A fitted model's guesses (not simulated directly).

trigonal Zr₂(GeN₂)N₂ [No. 164] was studied in ML-r2SCAN, where its average linear thermal expansion coefficient at 300 K equals 6.6 ppm/K. Within ML-r2SCAN+rVV10, orthorhombic Ti₃Mo₂Si₃ [No. 38] is found to have a formation energy per atom of -0.68 eV per atom. The (401) face of orthorhombic P₄S₅ (tetraphosphorus pentasulfide) [No. 33] was studied in ML-r2SCAN+D4, where its specific surface energy equals 0.12 J/m^2. Within ML-r2SCAN with HSE06's shift, amorphous Ta₁₆.₆Al₁₂.₁Zn₅.₉O₆₅.₅ (remark: a learned potential made the glass; this method failed a lab check) is found to have an estimated E_Tauc of 4.88 eV. Within an ML model of the study of a defect (r2SCAN, against HSE06's band edges), interstitial H in Cd4SeS3 [Pmn21] (remark: further charges may be stable) is found to have a ΔE_f of the defect at midgap under optimal growth conditions for its formation of 1.20 eV. Within ML-HSE06, Gd2GaAlTe6 [P21/c] (remark: without LO-TO splitting) is found to have a highest phonon wavenumber at q = 0 (without LO–TO splitting) of 280 1/cm. Re6Ni9B5Sb5N5 [Imm2] was studied in ML-r2SCAN, where its estimated bandgap energy equals 0.00 eV. Within ML-r2SCAN+rVV10 with HSE06 band edges, TiN (001) in contact with Al₂O₃ (112̄0) (corundum structure) is found to have an n-type Schottky barrier height of 2.53 eV.